Estimated by a model fitted to DFT

compound	symmetry	case	method	result
β-Ga2O3	-	(Li(Ga)–In(Ga)) defect complex	ML-hybrid DFT (HSE06)	complex binding energy (energy released on pairing) for In(Ga) (q = 0) + Li(Ga) (q = 0) → (In(Ga)–Li(Ga)) (q = 0) 0.08 eV
CuAu-type InGaAs2	-	(F(i)–Na(In)) defect complex, an ordered alloy	ML-predicted hybrid DFT (HSE06)	complex binding energy (energy released on pairing) for Na(In) (q = -1) + F(i) (q = +1) → (Na(In)–F(i)) (q = 0) 1.04 eV
Si	-	(Li(i)–Li(i)) defect complex	surrogate hybrid DFT (HSE06)	complex binding energy (energy released on pairing) for n-type limit, E_F = E_c -0.03 eV
h-BN	P63/mmc, no. 194	(Re(B)–Mg(B)) defect complex	surrogate hybrid DFT (HSE06)	complex binding energy (energy released on pairing) for Mg(B) (q = 0) + Re(B) (q = +2) → (Mg(B)–Re(B)) (q = +2) 1.21 eV
monoclinic HfO2	P21/c, no. 14	(H(i)–Fe(i)) defect complex	ML-hybrid DFT (HSE06)	complex binding energy (energy released on pairing) for neutral defects 1.86 eV
beta-Si3N4	P63/m, no. 176	(Te(N)–Ag(Si)) defect complex	estimated hybrid DFT (HSE06)	complex binding energy (energy released on pairing) for E_F = E_v + E_g/2 2.68 eV
c-In2O3	-	(Sn(In)–Cl(O)) defect complex	ML-hybrid DFT (HSE06)	complex binding energy (energy released on pairing) for n-type limit, E_F = E_c -0.67 eV
zircon (ZrSiO4)	-	(V(O)–In(Zr)) defect complex	ML-estimated hybrid DFT (HSE06)	complex binding energy (energy released on pairing) for In(Zr) (q = -1) + V(O) (q = +2) → (In(Zr)–V(O)) (q = +1) 1.08 eV
HfSiO4	I41/amd	Sn on Hf's site next to Zn on Hf's site	ML-hybrid DFT (HSE06)	complex binding energy (energy released on pairing) for Sn(Hf) (q = 0) + Zn(Hf) (q = 0) → (Sn(Hf)–Zn(Hf)) (q = 0) 0.14 eV
4H-SiC	P63mc	interstitial C next to interstitial Cr	ML-predicted hybrid DFT (HSE06)	complex binding energy (energy released on pairing) for C(i) (q = 0) + Cr(i) (q = 0) → (C(i)–Cr(i)) (q = 0) 3.14 eV
2H-WSe2	-	(Mg(W)–Ca(W)) defect complex	estimated hybrid DFT (HSE06)	complex binding energy (energy released on pairing) for Ca(W) (q = -1) + Mg(W) (q = 0) → (Ca(W)–Mg(W)) (q = -1) 1.5 eV
2H-MoS2	P63/mmc	Ga on Mo's site next to Ta on Mo's site	ML-predicted hybrid DFT (HSE06)	complex binding energy (energy released on pairing) for Ga(Mo) (q = -2) + Ta(Mo) (q = -1) → (Ga(Mo)–Ta(Mo)) (q = -3) -0.84 eV
monoclinic ZrO2	-	(Co(i)–Al(Zr)) defect complex	ML-hybrid DFT (HSE06)	complex binding energy (energy released on pairing) for Fermi level at the host's own trapped hole's level 0.72 eV
2H-WS2	P63/mmc	Cl on S's site next to interstitial Ni	ML-predicted hybrid DFT (HSE06)	complex binding energy (energy released on pairing) for Cl(S) (q = +1) + Ni(i) (q = 0) → (Cl(S)–Ni(i)) (q = +1) 0 eV
ZnTe (zinc telluride)	-	(C(i)–F(Te)) defect complex	ML-predicted hybrid DFT (HSE06)	complex binding energy (energy released on pairing) for F(Te) (q = +1) + C(i) (q = -1) → (F(Te)–C(i)) (q = 0) 1.67 eV
GaN (gallium nitride)	-	(Na(Ga)–C(N)) defect complex	ML-hybrid DFT (HSE06)	complex binding energy (energy released on pairing) for C(N) (q = +3) + Na(Ga) (q = 0) → (C(N)–Na(Ga)) (q = +3) 4.75 eV
alpha-Al2O3	R-3c	Cd on Al's site next to Cu on Al's site	surrogate hybrid DFT (HSE06)	complex binding energy (energy released on pairing) for n-type limit, E_F = E_c -0.73 eV
ZnO (zinc oxide)	-	(H(i)–Ga(O)) defect complex	ML-estimated hybrid DFT (HSE06)	complex binding energy (energy released on pairing) for n-type limit, E_F = E_c 1.13 eV
hexagonal La2O3	-	(F(i)–C(La)) defect complex	surrogate hybrid DFT (HSE06)	complex binding energy (energy released on pairing) for C(La) (q = -5) + F(i) (q = -1) → (C(La)–F(i)) (q = -6) -0.14 eV
tetragonal rutile SnO2	-	(Si(Sn)–Nb(Sn)) defect complex	surrogate hybrid DFT (HSE06)	complex binding energy (energy released on pairing) for Nb(Sn) (q = +1) + Si(Sn) (q = +1) → (Nb(Sn)–Si(Sn)) (q = +2) -0.03 eV
AlN (aluminum nitride)	-	(Al(i)–Si(Al)) defect complex	ML-predicted hybrid DFT (HSE06)	complex binding energy (energy released on pairing) for Si(Al) (q = +1) + Al(i) (q = -1) → (Si(Al)–Al(i)) (q = 0) 2.07 eV
ZnSe (zinc selenide)	-	(Ga(Zn)–Cu(Zn)) defect complex	ML-estimated hybrid DFT (HSE06)	complex binding energy (energy released on pairing) for n-type limit, E_F = E_c 0.47 eV
tetragonal SrTiO3	I4/mcm	Be on Ti's site next to a vacancy of Ti	ML-hybrid DFT (HSE06)	complex binding energy (energy released on pairing) for Be(Ti) (q = -2) + V(Ti) (q = -4) → (Be(Ti)–V(Ti)) (q = -6) -0.25 eV
GaSb (gallium antimonide)	-	(V(Sb)–Ag(Ga)) defect complex	estimated hybrid DFT (HSE06)	complex binding energy (energy released on pairing) for p-type limit, E_F = E_v 1.27 eV